Surrogate-model predictions

According to ML-r²SCAN+rVV10, Pnnm PtGe2(110) on R-3m PtCoO2(01-12) has a separation work of 1.62 J/m2.
According to ML-r²SCAN+rVV10, Zn(0001)/Co₂FeAl(110) has a separation work of 2.5 J/m2.
At the ML-r²SCAN+rVV10 level, PtTe₂(0001)/AlB₂(0001) shows a separation work of 0.74 J/m2.
At the ML-r²SCAN+rVV10 level, I4/mcm TiSb2(101) on P63/mmc Ta3AlC2(0001) shows a separation work of 3.37 J/m2.
At the ML-r²SCAN+rVV10 level, Fm-3m Rh(110) on P63/mcm Zr5Ge3(0001) shows a separation work of 5.54 J/m2.
According to ML-r²SCAN+rVV10, HgPo(110)/Ti₂C(100) has a separation work of 2.17 J/m2.
At the ML-r²SCAN+rVV10 level, Pt₂Ge(112̄1)/CoPt(100) shows a separation work of 3.7 J/m2.
At the ML-r²SCAN+rVV10 level, tetragonal PbTiO₃(100)/NaBr(110) shows a separation work of 0.77 J/m2.